Task: estimate the ML-r²SCAN+rVV10 result for Pm-3m TiIr3(100) on Fddd TiGe2(010) (remark: this method failed a lab check).
Answer: work of interfacial separation 4.44 J/m²

Q: What does ML-r²SCAN+rVV10 give for TeO3(10-11) covered by Al(100) (remark: this method failed a lab check)?
A: The work of interfacial separation is 6.12 J/m².

Q: What does ML-r²SCAN+rVV10 give for ZrOS(110) covered by PdCu3(110) (remark: this method failed a lab check)?
A: The work of interfacial separation is 1.61 J/m².

Task: estimate the ML-r²SCAN+rVV10 result for P41212 Ti5Si4(001) on Cmc21 HfGeTe4(010) (remark: this method failed a lab check).
Answer: work of interfacial separation 1.47 J/m²

Q: What does ML-r²SCAN+rVV10 give for P63/mmc VP(10-10) on P-6m2 WC(10-10) (remark: this method failed a lab check)?
A: The work of interfacial separation is 3.21 J/m².

Task: estimate the ML-r²SCAN+rVV10 result for NiSi(011) covered by TaB2(0001), coincidence cell 3 (remark: this method failed a lab check).
Answer: work of interfacial separation 4.24 J/m²

Task: estimate the ML-r²SCAN+rVV10 result for WS2(0001) covered by HoAs(100) (remark: this method failed a lab check).
Answer: work of interfacial separation 0.42 J/m²

Q: What does ML-r²SCAN+rVV10 give for cubic CdS(111)A covered by SrMg(111) (remark: this method failed a lab check)?
A: The work of interfacial separation is 1.92 J/m².

Task: estimate the ML-r²SCAN+rVV10 result for NbRh3(110) covered by Na(110) (remark: this method failed a lab check).
Answer: work of interfacial separation 1.74 J/m²

Q: What does ML-r²SCAN+rVV10 give for Pmc21 AlGaN2(100) [wurtzite (11-20)] on P63mc InN(0001)A (remark: this method failed a lab check)?
A: The work of interfacial separation is 2.36 J/m².

Task: estimate the ML-r²SCAN+rVV10 result for Y3Al5O12(110) covered by NiPS3(001) (remark: this method failed a lab check).
Answer: work of interfacial separation 0.46 J/m²

Q: What does ML-r²SCAN+rVV10 give for Bi12GeO20(110) covered by Bi2Ru2O7(110) (remark: this method failed a lab check)?
A: The work of interfacial separation is 1.00 J/m².

Q: What does ML-r²SCAN+rVV10 give for CaGeN2(001) covered by SiGe(110), coincidence cell 2 (remark: this method failed a lab check)?
A: The work of interfacial separation is 2.36 J/m².

Task: estimate the ML-r²SCAN+rVV10 result for Na2S5(011) covered by V3Ge(100) (remark: this method failed a lab check).
Answer: work of interfacial separation 3.65 J/m²

Q: What does ML-r²SCAN+rVV10 give for Ti3Ge(101) covered by TiIr3(100) (remark: this method failed a lab check)?
A: The work of interfacial separation is 5.58 J/m².

Task: estimate the ML-r²SCAN+rVV10 result for P63/m LaBr3(11-20) on Pbca PdSe2(001) (remark: this method failed a lab check).
Answer: work of interfacial separation 0.18 J/m²

Task: estimate the ML-r²SCAN+rVV10 result for P6/mmm BaAg5(0001) on P-3m1 Rb2PtC2(10-10) (remark: this method failed a lab check).
Answer: work of interfacial separation 0.52 J/m²

Q: What does ML-r²SCAN+rVV10 give for rhombohedral GeTe(11-20) covered by ZnSe(110) (remark: this method failed a lab check)?
A: The work of interfacial separation is 0.41 J/m².

Q: What does ML-r²SCAN+rVV10 give for hexagonal Co(10-10) covered by Pt3Te4(0001) (remark: this method failed a lab check)?
A: The work of interfacial separation is 1.90 J/m².

Task: estimate the ML-r²SCAN+rVV10 result for Pm-3m HfIr3(100) on Pm-3m ScF3(110) (remark: this method failed a lab check).
Answer: work of interfacial separation 1.21 J/m²

Q: What does ML-r²SCAN+rVV10 give for NdOCl(001) covered by AlGa3N4(010) [wurtzite (11-20)] (remark: this method failed a lab check)?
A: The work of interfacial separation is 0.65 J/m².

Q: What does ML-r²SCAN+rVV10 give for Au(111) covered by KDyS2(0001) (remark: this method failed a lab check)?
A: The work of interfacial separation is 0.48 J/m².

Task: estimate the ML-r²SCAN+rVV10 result for P63/mmc Be(10-10) on Pnma PdSi(011) (remark: this method failed a lab check).
Answer: work of interfacial separation 2.46 J/m²

Q: What does ML-r²SCAN+rVV10 give for Pd7Se4(110) covered by ThTe(100) (remark: this method failed a lab check)?
A: The work of interfacial separation is 4.18 J/m².